an ML model of a dielectric-dependent hybrid+SOC predicts that β-Al$_{0.75}$In$_{0.5}$Ga$_{0.75}$O$_{3}$/β-AlGaO$_{3}$ grown on β-Ga$_{2}$O$_{3}$(010) (remark: this method failed a lab check) has a VBO (β-Al$_{0.75}$In$_{0.5}$Ga$_{0.75}$O$_{3}$ − β-AlGaO$_{3}$) of 0.1 eV.
ML-r2SCAN with HSE06 band edges gives NbNi3 on ZnS(110) (remark: this method failed a lab check) an n-type Schottky barrier of 1.3 eV.
ML-r2SCAN gives orthorhombic AcIrSr (Pmmn) a compression modulus of 28 GPa.
an ML model of a learned potential predicts that amorphous SiTaTiO$_{x}$ (Si:Ta:Ti = 74:20:6) has a density of 3.2 g/cm3.
ML-r2SCAN predicts that HfC on top of InAs(001) has a γ$_{int}$ of 0.8 J m-2.
ML-r2SCAN predicts that amorphous SiScBaO$_{x}$ (Si:Sc:Ba = 67:23:10) (remark: a learned potential made the glass) has a ΔE$_{form}$ of -3.1 eV per atom.
ML-r2SCAN predicts that orthorhombic CuInS$_{4}$Sc$_{2}$ (Cmcm) has an estimated VBM–CBM gap of 0.5 eV.
ML-r2SCAN predicts that La8Ir2P (C2/m) has a Drude plasma energy ħΩ_p of 2.0 eV.
ML-r2SCAN+rVV10 gives amorphous Si–Te–Se (55 at.% Si, 41 at.% Te and 4 at.% Se) (remark: a learned potential made the glass) a density of 3.9 g/cm3.
ML-GW (G0W0@r2SCAN) predicts that monoclinic Li$_{3}$O$_{4}$Ta (C2/c) has an estimated VBM–CBM gap of 7.3 eV.
ML-r2SCAN with HSE06 band edges gives VP$_{4}$ on top of GaAs(110) (remark: this method failed a lab check) an n-type Schottky barrier of 0.6 eV.
ML-r2SCAN gives Nd2(HfN2)3 (C2/m) a heat of formation of -1.8 eV per atom.